Formula	Symmetry	System	Theory	Result
CuSrTeO₅(11-1)	No. 15	-	ML-r²SCAN	surface formation energy 0.87 J m-2
P3121 Se(10-10) on P63/mmc Sc2O2S(0001)	-	-	ML-r2SCAN+rVV10 with HSE06 band edges	Ev(Se) - Ev(Sc₂O₂S) 0.36 eV
Zr3Pd4As4	Pm	-	ML-r²SCAN	plasma frequency 0.94 eV
Rh2ZnO4	P4/nnc	(112) surface, from the bulk band edges	ML-HSE06	IP 6.15 eV